Rough figures, taken from calculations and perturbed at random

approximate r2SCAN gives mobile interstitial Be [+2] in Cu2O (cuprite) (remark: In r2SCAN a form with the displaced host atom further from the guest, or the host further rearranged, lies up to 0.1 eV below the lowest compact form; The lowest form's or the saddle's largest moves, in the smaller cell and then in HSE06, add up to over 0.8 Å, so HSE06's value is less sure) a hopping barrier for long-range diffusion (in all three dimensions) of 0.63 eV.
approximate r2SCAN predicts that vacancy-mediated La diffusion in GaN in P63mc (wurtzite, on Ga's site, paired with a vacancy of Ga, charge -3) has a kinetic barrier to long-range diffusion (within the (0 0 1) plane) of 2.99 eV.
approximate HSE06 predicts that Au migration by the interstitial mechanism in LaAlO3 in R-3c (rhombohedral, charge +3) has a migration barrier (in all three dimensions) of 2.99 eV.
approximate r2SCAN predicts that interstitial Fe, q = 0 in MoS2 in P63/mmc (bulk 2H, unpaired electrons: 2) (remark: By the program's test, r2SCAN's top is a crossing of two electronic states, and not a smooth saddle; In r2SCAN, at the highest saddle, 1.0 electrons are in levels that lie above the host's conduction edge or under 0.15 eV below it, so they may be the host's, and the defect may not hold this charge there) has a hopping barrier for long-range diffusion (within the (0 0 1) plane) of 0.66 eV.